Wherever a method is named below, the value is a machine-learned estimate of what it would give, not a calculation or measurement. Some random noise has been added.

The ML-estimated r2SCAN prediction for the segregation energy (negative when the best interface site is more stable than a site inside the semiconductor) of IrSn2 (relaxed from COD 9009019) on SiGe(001) with the N_Si substitutional defect at the interface (remark: an idealized interface) is -1.80 eV.
When the Be_Si substitutional defect at the interface that Si(001) forms with La2Ni3 (remark: an idealized interface) is treated with ML-estimated r2SCAN, the segregation energy per atom (most stable interface position minus a position inside the semiconductor) is -1.2 eV.
Based on ML-estimated r2SCAN, the best-site segregation energy (interface minus semiconductor interior) for the Re/Si(001) interface with a single Se atom replacing Si (remark: an idealized interface) is estimated at about -1.71 eV.
For a system consisting of F at an interstitial site at the boundary between Si(001) and a film of Sn (white tin) (remark: an idealized interface), the ML-estimated r2SCAN minimum segregation energy (interface minus semiconductor interior, at the most favourable site) is -1.1 eV.
Here the dopant segregation energy (positive if the dopant prefers the semiconductor interior to every interface site) for the Y/Si(110) interface with an interstitial Mn atom (remark: an idealized interface) is given by ML-estimated r2SCAN as -2.70 eV.
The ML-estimated r2SCAN value of the segregation energy (final minus initial energy as the dopant leaves the semiconductor interior for the best interface site) for the Ni_i defect at the plane of contact between Mo3Ge (A15) and Ge(110) (remark: an idealized interface) is -1.9 eV.
Method: ML-estimated r2SCAN; property: segregation energy (energy change on moving the dopant from inside the semiconductor to its most stable interface site); structure: Si on a host lattice site at the junction of TaRh3 and Ge(110) (remark: an idealized interface); value: -0.4 eV.
If ML-estimated r2SCAN is used for N at an interstitial site sitting between the Pd2Ge film and the Si(111) surface (remark: an idealized interface), the resulting segregation energy per dopant atom is -1.5 eV.
For reference, the ML-estimated r2SCAN interface segregation energy for Hf at an interstitial site at the interface of V4As3 on Si(111) (remark: an idealized interface) is about -1.94 eV.
The entry for a single B atom replacing Si where Ag3Sn meets Si(001) (remark: an idealized interface) records the ML-estimated r2SCAN best-site segregation energy as -0.6 eV.
ML-estimated r2SCAN | an interstitial F atom at the Ge(110) face beneath a layer of V3Ge (remark: an idealized interface) | segregation energy (best interface site versus semiconductor bulk, negative values favour pile-up) | -1.3 eV
For Au at an interstitial site sitting between the HfN (rock salt) film and the Si(001) surface (remark: an idealized interface), the solute segregation energy (energy with the dopant at its preferred interface site less that with it in the semiconductor) at the ML-estimated r2SCAN level of theory is -1.9 eV.
Checked the ML-estimated r2SCAN segregation energy per dopant atom for the Au interstitial sitting between the Zr2Ag film and the Si(001) surface (remark: an idealized interface) and got -4.3 eV.
At the ML-estimated r2SCAN level, the interfacial dopant segregation energy for the Ag_i defect where W meets Si(110) (remark: an idealized interface) is -2.2 eV.
At the ML-estimated r2SCAN level, the interface segregation energy for a single W interstitial at the interface of Si(111) with an overlayer of WGe2 (remark: an idealized interface) is about -2.04 eV.
